The following values are all machine-learning estimates of the named functional's results, rather than calculations or measurements. Some random noise has been added.

At the ML-hybrid DFT (HSE06) level, the pair binding energy (neutral defects, energy cost of separating the pair) for the Nb_i–Pt_i center in diamond-cubic germanium (No. 227) is about 1.0 eV.
Next is a complex of Cr at an interstitial site and Cu on the Al site in rhombohedral lanthanum aluminum oxide (R-3c, No. 167), where ML-hybrid DFT (HSE06) puts the association energy (neutral defects, energy released on pairing) at 6.36 eV.
With the ML-r²SCAN+rVV10 functional, the relaxed adhesion energy (work per area to split the interface, minimized over which surface keeps the impurity) for Be(0001) on B-ended aluminium diboride-structured NbB2(0001) with 3.4e14 F atoms per square centimetre where the two meet (remark: this method has passed no lab check, and failed one on pairs that react) works out to 1.42 J/m².
At the ML-r²SCAN+rVV10 level, the interfacial work of separation for the Ag(001)-on-Si-ended A15-structured V3Si(111) interface carrying 2.6 O atoms per square nanometre (remark: this method has passed no lab check, and failed one on pairs that react) is 1.5 J/m².
Turning to Li on a lattice site paired with Ti on a lattice site in diamond cubic silicon (Fd-3m), the ML-hybrid DFT (HSE06) E_bind for neutral defects (> 0 is attractive) amounts to about 2.5 eV.
ML-hybrid DFT (HSE06) puts the binding energy Eb (energy released on pairing) for neutral pair from neutral constituents for a Pd–W defect pair (Pd_Si–W_Si) in diamond cubic silicon (#227) at about 0.64 eV.
Going by ML-hybrid DFT (HSE06), the binding energy (positive if bound) for neutral pair from neutral constituents for Ca on Ge's site next to N on O's site in alpha-quartz GeO2 (P3121) should be 1.3 eV.
The value we adopt for the ML-hybrid DFT (HSE06) binding energy Eb for neutral pair from neutral constituents (positive means attraction) of the H-vacancy pair (HF–VCa) in cubic calcium difluoride is 3.99 eV.
Density functional theory with ML-hybrid DFT (HSE06) puts the interstitial detachment energy (cost of moving the added interstitial far from the cluster, all species neutral) for a vacant site bordered by three S in substitutional positions in germanium after capturing one N atom in an interstitial position at 1.5 eV.
If you need the pair binding energy (neutral pair from neutral constituents, energy released on pairing) for the Hf_Ge-Alᵢ associate in zincblende Si₀.₅Ge₀.₅ (No. 216, long-range-ordered alloy), ML-hybrid DFT (HSE06) gives 3.0 eV.
System: the Pt_i defect held at a vacant site bordered by one Ge in substitutional positions in diamond cubic silicon; functional: ML-hybrid DFT (HSE06); neutral-interstitial binding energy: 5.0 eV.
The ML-DFT (r2SCAN) data give the work of separation (relaxed separated slabs minus the joined interface, per unit area, with the impurity on its preferred side) for the In(101)/wurtzite-structured ZnO(10-10) interface with S impurities at 1.2e15 cm⁻² (remark: not checked against measurements) as 0.4 J/m².
The entry for a monovacancy with two Zn and two Bi substituted in its first shell in diamond-cubic Ge (Fd-3m) (remark: all defects neutral) records the ML-hybrid DFT (HSE06) cumulative binding energy as 5.7 eV.
Within the ML-r²SCAN+rVV10 approximation, the film-substrate work of separation (including relaxation, with the impurity remaining on the surface where it is more stable) for the Re(0001)-on-Si3N4(0001) (β-silicon nitride type) interface carrying an amount of Si equivalent to 3/4 ML (remark: this method failed its lab check) takes the value 3.2 J/m².
The predicted binding energy of the complex (neutral pair from neutral constituents, energy cost of separating the pair) for the B_Si–Ti_i pair in Si, using ML-hybrid DFT (HSE06), is 1.92 eV.
With the ML-hybrid DFT (HSE06) functional, the neutral-interstitial binding energy for the B_i defect trapped by the Se4V complex in diamond-cubic Ge works out to 1.5 eV.
For the work of separation of Ag(001) on Ta-ended 211 MAX-structured Ta2AlC(0001) with H at a dose of 1.3e15 cm^-2 between them (remark: this method has passed no lab check, and failed one on pairs that react), ML-r²SCAN+rVV10 yields 1.5 J/m².
The table lists the ML-r²SCAN+rVV10 interfacial work of separation for an overlayer of Ir(111) on CuAl2-structured Ni2B(101) with 5.2e14 atoms/cm² of B at the buried interface (remark: this method has passed no lab check, and failed one on pairs that react) as about 4.86 J/m².
